Neural-network predictions (not simulated directly)

ML-r2SCAN run on lanthanum thorium lithium arsenide LaTh2LiAs4 [P2_1/c, No. 14], (1 1 -1) slab finished: surface energy σ = 0.82 J/m2
ML-BEEF-vdW, on RPBE's structures run on magnesium iridium silicide Mg2IrSi [P4/mmm, No. 123], (1 0 5) slab finished: adsorption energy ΔE_H calculated with the BEEF-vdW functional = -0.51 eV
an ML model of the study of adsorption in HSE06 (starting from r²SCAN's structures) run on Zn-Ga compound ZnGa4 [R-3m, No. 166], (0001) slab finished: HSE06-calculated oxygen adsorption energy ΔE_O = 0.80 eV
ML-r2SCAN run on Si(111) with a TiTe overlayer finished: interface energy = 0.53 J/m2
ML-r2SCAN run on magnesium mercury zinc sulfide MgHgZn2S4 [I-42m, No. 121], 300 K finished: phonon thermal conductivity of the isotopically pure crystal = 3.8 W m⁻¹ K⁻¹
ML-r2SCAN run on Ca-Au-In compound CaAu2In2 [Pnma, No. 62] finished: shear modulus of elasticity = 19.1 GPa
ML-r2SCAN run on Co-Rh-Al compound Co4RhAl4 [Cmcm, No. 63] finished: compression modulus = 182 GPa
ML-r2SCAN run on AlGaN2(000-1) with a CoSi2 overlayer finished: interface energy = 1.34 J/m2
ML-r2SCAN run on SrLiTlIn5AsS10 [P6_3/mmc, No. 194] finished: total (electronic + ionic) dielectric constant = 24.2
ML-r2SCAN run on melt-quenched amorphous Co95Ca5 (remark: a learned potential made the glass) finished: volumetric mass density = 8.14 g/cm³
ML-r²SCAN+rVV10 run on film of SrHCl(001) on MgTe2O5(110), fit 2 (remark: this method failed a lab check) finished: ideal work of separation (W_sep) = 0.32 J/m2
ML-r²SCAN with HSE06 band edges run on β-Ga2O3(100) with an YNi5 overlayer (remark: this method failed a lab check) finished: Φ_Bn = 0.19 eV
ML-r2SCAN run on amorphous Ti30W70 (remark: a learned potential made the glass) finished: volumetric mass density = 14.55 g/cm³
ML-r2SCAN run on Ba3InGeSi2 [Imm2, No. 44] finished: plasma energy ħω_p = 2.19 eV
ML-r2SCAN run on V3Ga2As3O18 [P1] finished: isotopically pure average lattice thermal conductivity at 300 K (r2SCAN, BTE) = 2.34 W m⁻¹ K⁻¹
ML-r2SCAN run on yttrium copper gallium silicide YCuGaSi2 [I-4m2, No. 119] finished: shear modulus of elasticity = 34.9 GPa